{"formula": "Co₃IrO₈ (011) surface", "sg": "Immm", "xc": "ML-RPBE", "RPBE-calculated nitrogen adsorption energy ΔE_N* [eV]": 1.82}
{"formula": "NMn (0001) surface", "sg": "R3̄m", "xc": "ML-RPBE", "RPBE-calculated nitrogen adsorption energy ΔE_N* [eV]": 0.84}
{"formula": "Zr₃InB (100) surface", "sg": "Pm3̄m", "xc": "ML-RPBE", "RPBE-calculated hydrogen adsorption energy ΔE_H* [eV]": -0.84}
{"formula": "YMgGaSn", "sg": "Pmmm", "case": "(212) surface", "xc": "ML-RPBE", "RPBE-calculated carbon adsorption energy ΔE_C* [eV]": 3.05}